ML estimates for possibly hypothetical materials (not calculations).

ML-r2SCAN+rVV10 run on rhombohedral ordered Cs1.5K1.5As5P2 in R3, #146 finished: vibrational free energy (100 K) = 19.2 meV/atom
ML-r2SCAN with HSE06 band edges run on rhombohedral AlF3 in R-3c, #167, O_{F} center, at the allowed chemical potentials that minimize its formation energy (remark: further charges may be stable) finished: formation energy with Fermi level at valence band top (charge +2) = -0.30 eV
ML-r2SCAN+rVV10 run on rhombohedral KSmS2 (10-14) covered by orthorhombic bismuth trifluoride (101) finished: shortest distance across = 2.28 Å
ML-r2SCAN+rVV10 run on orthorhombic disilicon dinitride oxide (110) covered by cubic iron monosilicide (110) finished: interface dipole = 0.33 eV
ML-r2SCAN+rVV10 shifted to the HSE06 gap run on trigonal B12H6N4O2S2 in P3, #143 finished: refractive index at long wavelengths = 1.91
ML-r2SCAN run on La2OsAgC in P4/mmm finished: cohesive energy = 5.60 eV/atom
ML-HSE06 run on rhombohedral NaCoF3 in R-3c, #167, (11-20) surface plane, from the bulk band edges finished: electron affinity = 2.38 eV
ML-r2SCAN run on tetragonal YAg2Co2 in I4/mmm, #139 finished: reflectance (dip in reflectance) = 50.8 %